At the ML-DFT (r2SCAN) level, BaAgMgF7 (space group P2_1/c, No. 14) shows a rigidity modulus of 25.7 GPa. According to ML-HSE06 + SOC, the InGaP (56.25% In)/AlAsP (25% P) heterojunction grown on InP(001) (remark: this method failed a lab check) has a VBO (In0.5625Ga0.4375P relative to AlAs0.75P0.25) of 0.14 eV. According to ML-r2SCAN+rVV10, RbNa2Li3Th3Br18 (space group P-31c, No. 163) has an estimated bandgap energy of 4.10 eV. At the ML-DFT (r2SCAN) level, CsRb4MgCdH9 (space group Cm, No. 8) shows a hole eff. mass of 1.98 mₑ. At the ML-hybrid DFT (HSE06) level, AcAsSe3S (space group P-1, No. 2) shows a high-frequency dielectric constant ε_∞ of 6.03. According to ML-DFT (r2SCAN), the neutral point defect Va(Ra) in RaCuGaF7 (space group C2/c, No. 15) (Ra-rich conditions) has a defect formation enthalpy ΔH_f of 12.32 eV. According to ML-G0W0 with spin-orbit coupling, Pb3Ga3SbSi2O14 (space group P321, No. 150) has an estimated bandgap energy of 4.85 eV. At the ML-DD-RSH-CAM level, the point defect Li(Ca) in Ca3ZrSi2O9 (space group P2_1/c, No. 14) (remark: further charges may be stable) shows an E(1-/0) - E_VBM of 2.26 eV. At the ML-r2SCAN+U level, monocalcium aluminate (space group Fd-3m, No. 227) (remark: without LO-TO splitting) shows a maximum zone-center phonon frequency (no LO-TO splitting) of 772 cm^-1. According to ML-DFT (r2SCAN), lead-zinc melilite (Pb2ZnSi2O7) has a hole eff. mass of 2.48 mₑ. At the ML-r2SCAN+rVV10 level, Zr(0001) on TiSi(001) (FeB structure) (remark: this method failed a lab check) shows a work of separation W_sep of 3.51 J m⁻². At the ML-hybrid DFT (HSE06) level, SrCa3Zn3P4O17 (space group R-3m, No. 166) shows an estimated bandgap energy of 5.77 eV. At the ML-DFT (r2SCAN) level, Ti4NiSn4Sb12Ir3 (space group Imma, No. 74) shows a Drude plasma energy ħΩ_p of 1.74 eV. According to ML-r2SCAN+rVV10, melt-quenched amorphous SiZnPOxNy (Si:Zn:P = 38:37:25, O:N = 87:13) (remark: a learned potential made the glass) has a density (d) of 3.30 g/cm^3. According to ML-HSE06 + SOC, the AlAsP (6.25% P)/SiGe (50% Ge) heterojunction grown on Si0.5Ge0.5(001) (remark: this method failed a lab check) has a VBO (AlAs0.9375P0.0625 relative to Si0.5Ge0.5) of -0.70 eV. At the ML-DFT (r2SCAN) level, melt-quenched amorphous Sn0.46Zn0.2Al0.17Mg0.17O1.545 (remark: a learned potential made the glass) shows a DC dielectric constant of 13.1. According to ML-r2SCAN+U, CdFe2O4 (space group P21/m) (at 300 K) has a κ_lat without phonon-isotope scattering of 5.4 W/(m K). According to ML-r2SCAN+rVV10 with HSE06 band edges, CuPd(110) in contact with CaSnO3(001) has a Schottky barrier Φ_n of 1.12 eV. At the ML-DFT (r2SCAN) level, a (10-1)-oriented surface of Ba2Ta3Si4 (space group C2/m, No. 12) shows a work function φ of 2.82 eV. According to ML-r2SCAN+U, Na2Mn(PO4)F (space group P2_1/c, No. 14) has a formation enthalpy of -2.59 eV atom⁻¹. At the ML-hybrid DFT (HSE06) level, Ca3AlSb3 (space group Imm2, No. 44) shows a high-frequency dielectric constant ε_∞ of 9.9. According to ML-DFT (r2SCAN), a film of ZnCo on a-HfO2 (remark: a learned potential made the glass; this method failed a lab check) has a gate electrode EWF of 3.77 eV. According to ML-r2SCAN+rVV10, amorphous As26Ca22Te52 (remark: a learned potential made the glass) has a density (d) of 4.86 g/cm^3. According to ML-r2SCAN+rVV10 with HSE06 band edges, tetragonal Mo5Si3(110) on top of cubic LiCl(100) (remark: this method failed a lab check) has a Schottky barrier Φ_n of 3.56 eV. According to ML-HSE06+D3, Fe3Al5O12 (space group Ia-3d) has a high-frequency dielectric constant ε_∞ of 3.83. According to ML-r2SCAN+rVV10, KV3Se3 (space group P2_1/m, No. 11) has a rigidity modulus of 17.1 GPa. According to ML-r2SCAN with hybrid band edges, the interface between a-Sc0.9Hf0.1O1.55 and GaN (remark: a learned potential made the glass; this method failed a lab check) has a CBO (Sc0.9Hf0.1O1.55 relative to GaN) of 1.70 eV. According to ML-r2SCAN on a learned potential's paths, Ag vacancy migration in La3Ag3In (space group C2/m, No. 12) (path: the easiest) has an activation energy for migration of 0.63 eV. At the ML-r2SCAN+rVV10 level, C14F8N6S2 (space group Pmm2, No. 25) shows an estimated bandgap energy of 1.11 eV. At the ML-DFT (r2SCAN) level, ScMg2Si2Al2 (space group R-3m, No. 166) shows a Drude plasma energy ħΩ_p of 4.22 eV. At the ML-r2SCAN+rVV10 level, amorphous Te49La32Ge13Al6 oxide (remark: a learned potential made the glass) shows a Young's modulus E of 52.3 GPa. At the ML-r2SCAN+rVV10 level, Sr(111) in contact with HfGeO4(001) (remark: this method failed a lab check) shows a work of separation W_sep of 1.67 J m⁻².